Neural-network predictions for possibly hypothetical materials (not calculations).

At the ML-r²SCAN+rVV10 and r²SCAN level, C₁₀H₁₆CdBr₂O₄Te₄ (P1̄) shows a highest polar LO phonon frequency of 3185 cm^-1. According to ML-DFT (r2SCAN), RbHoS₂ (R3̄m) has a highest polar LO phonon frequency of 295 cm^-1. According to ML-r²SCAN+rVV10 and r²SCAN, CaCd₁₄SnSe₁₈ (C2/c) has a highest polar LO phonon frequency of 232 cm^-1. At the ML-DFT (r2SCAN) level, BeCu2GeS4 (P3221) shows a highest polar LO phonon frequency of 569 cm^-1.